Machine-learning estimates, not calculations

Task: estimate the ML-estimated HSE06 result for the complex formed by substitutional sodium on the calcium site and substitutional selenium on the fluorine site (Na_Ca–Se_F) in fluorite CaF₂.
Answer: pair binding energy (> 0 is attractive) for neutral defects 3.36 eV

Q: What does ML-predicted HSE06 give for the complex formed by substitutional calcium on the gallium site and substitutional hafnium on the gallium site (Ca_Ga–Hf_Ga) in GaN?
A: The pair binding energy (> 0 is attractive) for Ca_Ga[−] + Hf_Ga[+] -> (Ca_Ga-Hf_Ga)[0] is 0.57 eV.